Surrogate-model predictions

B4 ZnO, complex of substitutional fluorine on the oxygen sublattice and titanium substituting for zinc by ML-predicted HSE06 => reaction energy gain for F_O(+1) + Ti_Zn(+2) → F_O–Ti_Zn(+3) -1.22 eV
zinc-blende ZnSe, Ba at a Zn site next to a Be interstitial by estimated HSE06 => energy gain upon Ba_Zn(0) + Be_i(0) → Ba_Zn–Be_i(0) 0.16 eV
MgO (Fm-3m), C occupying one O site as a nearest neighbour of substitutional Cd on the Mg site by ML-HSE06 => binding energy when E_F lies at the conduction band's bottom 0.65 eV
HfZrO4 (Pc), substitutional Ca on the Zr sublattice next to In at a Zr site, an ordered alloy by surrogate HSE06 => reaction energy gain for Ca_Zr(-2) + In_Zr(-1) → Ca_Zr–In_Zr(-3) -0.26 eV
monoclinic HfO2 (P21/c), single Na atom replacing Hf with the Hf monovacancy as its nearest neighbour by ML-HSE06 => association energy for Na_Hf(-3) + v_Hf(-4) → Na_Hf–v_Hf(-7) -1.63 eV
corundum (Al2O3), Co at an interstitial site adjacent to an empty O lattice site by ML-HSE06 => pair binding energy (v_O(+2) + Co_i(+1) → v_O–Co_i(+3)) 0.06 eV
fluorite CeO2, Mn_Ce-Sn_Ce pair by ML-estimated HSE06 => energy lowering upon pairing, Mn_Ce(-2) + Sn_Ce(0) → Mn_Ce–Sn_Ce(-2) 0.19 eV
β-Ga2O3 (C2/m), single N atom replacing O as a nearest neighbour of substitutional Mo on the Ga site by ML-HSE06 => energy released by the reaction Mo_Ga(+1) + N_O(-1) → Mo_Ga–N_O(0) 0.84 eV
diamond-cubic Ge (Fd-3m), Cl interstitial beside C substituting for Ge by surrogate HSE06 => binding energy (positive if they attract) (between neutral defects) 0.55 eV
cubic Sc2O3 (Ia-3), complex of Na on the Sc sublattice and N at an interstitial site at nearest-neighbour separation by surrogate HSE06 => defect-pair binding energy for Na_Sc(-2) + N_i(-2) → Na_Sc–N_i(-4) -0.9 eV
zinc-blende GaSb, complex of Mg at a Ga site and interstitial K by ML-predicted HSE06 => binding energy of the pair in charge state 0 0.37 eV
diamond cubic Si (Fd-3m), extra, interstitial O atom beside a Cl_i interstitial by ML-predicted HSE06 => fixed-charge binding energy (q = +1) 0.72 eV